Estimated by a model fitted to DFT

With ML-estimated r2SCAN+rVV10, we obtain for P42/mnm TaO2(110) on Pnma PtSi(101) a work of separation of 1.53 J/m2.
Calculations on Fm-3m HoAs(100) on P-43n Ag3PO4(110) with ML-estimated r2SCAN+rVV10 (remark: this method failed a lab check: work of separation) yield a work of separation of 1.68 J/m2.
With ML-estimated r2SCAN+rVV10, we obtain for YB12(111) [Fm-3m] on W2C(010) [Pbcn] a work of separation of 5.45 J/m2.
Calculations on P213 RhSi(100) on I4/mmm NbGa3(101) with ML-estimated r2SCAN+rVV10 yield a work of separation of 2.82 J/m2.
With ML-estimated r2SCAN+rVV10, we obtain for FePt(101) [P4/mmm] on TaVO5(100) [Pnma] (remark: this method failed a lab check: work of separation) a work of separation of 0.57 J/m2.
Calculations on Pt2Si(101) [I4/mmm] on CuAu(001) [P4/mmm] with ML-estimated r2SCAN+rVV10 yield a work of separation of 3.21 J/m2.
Calculations on Cmcm Hf3AlN(021) on P-421m BaS3(100) with ML-estimated r2SCAN+rVV10 (remark: this method failed a lab check: work of separation) yield a work of separation of 3.5 J/m2.
Calculations on Co2FeAl(110) [Fm-3m] on NbPd3(112) [I4/mmm] with ML-estimated r2SCAN+rVV10 yield a work of separation of 4.27 J/m2.
Calculations on an In(101)/K-terminated KMgF3(001) (cubic perovskite structure) stack with ML-estimated r2SCAN+rVV10 (remark: this method failed a lab check: a work of adhesion's change between two substrates) yield a work of separation of 0.27 J/m2.
With ML-estimated r2SCAN+rVV10, we obtain for InAs(100) [F-43m] on Ba2ZrO4(001) [I4/mmm] a work of separation of 0.92 J/m2.
With ML-estimated r2SCAN+rVV10, we obtain for LaRh2(110) [Fd-3m] on Si2N2O(100) [Cmc21] (remark: this method failed a lab check: work of separation) a work of separation of 3.02 J/m2.
Calculations on CdF2(111) [Fm-3m] on BaF2(111) [Fm-3m] with ML-estimated r2SCAN+rVV10 yield a work of separation of 0.5 J/m2.
Calculations on MoO2(001) [P42/mnm] on PdCoO2(0001) [R-3m] with ML-estimated r2SCAN+rVV10 yield a work of separation of 2.81 J/m2.
Calculations on Ti3AlC(100) [Pm-3m] on MoP(0001) [P-6m2] with ML-estimated r2SCAN+rVV10 yield a work of separation of 5.1 J/m2.
Calculations on Pb(100) [Fm-3m] on ZnSe(110) [F-43m] with ML-estimated r2SCAN+rVV10 (remark: this method failed a lab check: work of separation) yield a work of separation of 0.38 J/m2.
With ML-estimated r2SCAN+rVV10, we obtain for a Hf(0001)/Sb2O3(100) (valentinite structure) stack (remark: this method failed a lab check: a work of adhesion's change between two substrates) a work of separation of 1.25 J/m2.
Calculations on an Al(111)/CoSi2(111) (fluorite structure) stack with ML-estimated r2SCAN+rVV10 (remark: this method has passed no lab check, and failed one on pairs that react) yield a work of separation of 2.34 J/m2.
With ML-estimated r2SCAN+rVV10, we obtain for Y5Ge3(10-10) [P63/mcm] on Pt6Si5(001) [P21/m] a work of separation of 3.27 J/m2.
With ML-estimated r2SCAN+rVV10, we obtain for Ta4AlC3(0001) [P63/mmc] on Rb2Se(110) [Fm-3m] (remark: this method failed a lab check: work of separation) a work of separation of 1.06 J/m2.
With ML-estimated r2SCAN+rVV10, we obtain for Zr(0001) [P63/mmc] on HfRu(110) [Pm-3m] a work of separation of 4.13 J/m2.
Calculations on Ru(0001) [P63/mmc] on Mo3Ge(100) [Pm-3n] with ML-estimated r2SCAN+rVV10 yield a work of separation of 4.59 J/m2.
Calculations on Cmcm FeAl6(111) on R-3m Ba3Nb2O8(01-12) with ML-estimated r2SCAN+rVV10 (remark: this method failed a lab check: work of separation) yield a work of separation of 0.98 J/m2.
With ML-estimated r2SCAN+rVV10, we obtain for P4/nmm BiOCl(001) on I4/mcm AgAuF4(100) a work of separation of 0.27 J/m2.
Calculations on a RuAl(110)/ZrN(110) (rock salt structure) stack with ML-estimated r2SCAN+rVV10 (remark: this method has passed no lab check, and failed one on pairs that react) yield a work of separation of 3.55 J/m2.